Approximate values from a learned model for known or invented materials:

ML-r2SCAN gives orthorhombic RbAsB2O6 [Pmn2_1] a conduction-band effective mass along c of 0.75 mₑ. ML-r²SCAN+rVV10 predicts that monoclinic La2Zn3P4 [P2_1/m] has a conduction-band effective mass along c of 0.65 mₑ. ML-r2SCAN predicts that Cs3Na2AlMo4O16 [I-42d] has a conduction-band effective mass along c of 5.7 mₑ. ML-r2SCAN gives tetragonal NbAg3HRuO7 [I-4] a conduction-band effective mass along c of 3.6 mₑ. ML-r2SCAN gives triclinic CsSb2S4 [P-1] a conduction-band effective mass along c of 0.66 mₑ. ML-r²SCAN+rVV10 predicts that rhombohedral Rb2ScGaBr6 [R-3] has a conduction-band effective mass along c of 1.77 mₑ. ML-r2SCAN gives Mn4H7Cl [Pmn21] a conduction-band effective mass along c of 2.03 mₑ. ML-r²SCAN+rVV10 predicts that monoclinic Rb3Li2PuTl3Br15Cl9 [Cm] has a conduction-band effective mass along c of 8.1 mₑ.